monoclinic Al3InCo3Si9Pd4 in P2/m by ML-r2SCAN meta-GGA => intensity reflection coefficient at 550 nm 47.3 %
orthorhombic CaCu2SGe in Imm2 by ML-r2SCAN meta-GGA => intensity reflection coefficient at 550 nm 38.7 %
Ga3Hg in Pm-3n by ML-r2SCAN meta-GGA => intensity reflection coefficient at 550 nm 82.0 %
tetragonal Sc-In-Al compound Sc5InAl2 in I4/mcm by ML-r2SCAN meta-GGA => intensity reflection coefficient at 550 nm 45.2 %